However they are worded, all statements below give machine-learned estimates of the named method's results, not calculations or measurements. Some random noise has been added.

Within ML-predicted HSE, the overall binding energy for a vacancy whose nearest neighbours include one N and one B in diamond cubic Si (Fd-3m, No. 227) (remark: all defects neutral) comes to 3.1 eV.
Turning to the (Ca<sub>Ge</sub>–Hf<sub>Si</sub>) defect complex in zincblende Si<sub>0.5</sub>Ge<sub>0.5</sub> (#216, ordered alloy), the ML-predicted HSE pair binding energy (positive if bound) for neutral defects amounts to 2.7 eV.
For the pair binding energy for neutral defects (positive if bound) for Sr on Ge's site next to Y on Ge's site in zinc-blende SiGe (F-43m, an ordered alloy), the ML-predicted HSE value is 0.88 eV.
What does ML-predicted HSE give for the binding energy for neutral pair from neutral constituents (energy cost of separating the pair) of interstitial Ni next to interstitial Zn in diamond cubic Si (Fd-3m)? 0.7 eV.
Our ML-predicted HSE estimate of the association energy (positive = bound) for neutral defects for Br on Ge's site next to interstitial Ru in diamond-cubic Ge (Fd-3m) is about 1.87 eV.
With ML-predicted HSE, the binding energy (positive if they attract) (between neutral defects) for the Agᵢ-Liᵢ complex in Ge is about 0.7 eV.
With exchange and correlation described by ML-predicted HSE, the binding energy (positive if they attract) (between neutral defects) for a C(i)-Br(Si) pair in diamond cubic Si is 1.97 eV.
ML-predicted HSE complex binding energy (neutral pair from neutral constituents, positive = bound) for Re on Ge's site next to interstitial O in diamond-cubic Ge (Fd-3m): 0.7 eV.
With the ML-predicted HSE functional, the interstitial trapping energy (energy before capture minus energy after, neutral charge states throughout) for diamond-cubic Ge containing a single Ti interstitial attached to the Sb4V cluster works out to 1.5 eV.
The ML-predicted HSE prediction for the E_b (neutral defects, > 0 is attractive) of a defect pair of a barium dopant on a germanium site and an interstitial silver atom in zinc-blende SiGe (an ordered alloy) is about 3.0 eV.
The entry for an extra Mo atom between lattice sites attached to the PV complex in Ge (germanium) records the ML-predicted HSE interstitial detachment energy (cost of moving the added interstitial far from the cluster, all species neutral) as 3.6 eV.
